Approximate values from a learned model for real and hypothetical materials:

Crystal  Space group  Case  Functional  Remark  Result
K on 3C-SiC(110)  -  -  ML-r²SCAN with HSE06 band edges  this method failed a lab check  n-type Schottky barrier 0.87 eV
largely disordered RhZr/ZrO2 stack  -  -  ML-DFT-r2SCAN  a learned potential made the glass; this method failed a lab check  effective workfunction Φ_eff 3.66 eV
orthorhombic AgLa3O5  P212121  -  ML-DFT-HSE06  -  predicted VBM–CBM gap 3.84 eV
rhombohedral Cu6Si  R-3m  -  ML-DFT-r2SCAN  -  elastic shear modulus 51 GPa
pyrochlore-type La2Zr2O7 (110) covered by cubic SrZrO3 (110)  -  -  ML-r²SCAN+rVV10 with HSE06 band edges  -  band offset VBM(SrZrO3) − VBM(La2Zr2O7) 0.07 eV
triclinic AlF12V7  P-1  -  ML-DFT-r2SCAN  -  effective mass of electrons 5.6 mₑ
InNH3F3 in bilayer form  -  -  ML-r²SCAN+rVV10  this method failed a lab check  work of separation 0.532 J m-2
Ba3Fe2O12F2  Im-3m  -  ML-DFT-r2SCAN  -  Drude plasma energy ħΩ_p 1.82 eV
monoclinic F7O4Sb3  P21/m  -  ML-r²SCAN+rVV10  -  effective mass of electrons 0.56 mₑ
glassy Se0.4As0.34Ge0.26  -  -  ML-r²SCAN+rVV10  a learned potential made the glass  ΔEf -0.06 eV/atom
triclinic Sn3Te5  P-1  -  ML-r²SCAN+rVV10  -  predicted VBM–CBM gap 0.00 eV
Zn0.5625Cd0.4375Se/In0.375Al0.5Ga0.125As interface on InP(110)  -  -  ML-HSE06+SOC  this method failed a lab check  band offset VBM(Zn0.5625Cd0.4375Se) − VBM(In0.375Al0.5Ga0.125As) -0.71 eV
rhombohedral La3S6Y  R-3  (01-15) surface, from the bulk band edges  ML-DFT-r2SCAN  -  ionization potential 5.77 eV
In0.6875Al0.125Ga0.1875As0.5Sb0.5/In0.6875Ga0.3125As0.5Sb0.5 interface on GaSb(001)  -  -  ML-HSE06+SOC  this method failed a lab check  band offset CBM(In0.6875Ga0.3125As0.5Sb0.5) − CBM(In0.6875Al0.125Ga0.1875As0.5Sb0.5) -0.15 eV
glassy Ga0.57Zr0.23Zn0.2O1.52  -  -  ML-r²SCAN+rVV10  a learned potential made the glass  material density 5.29 g/cm^3
rhombohedral In3S8TiY3  R-3m  -  ML-DFT-HSE06  -  predicted VBM–CBM gap 0.46 eV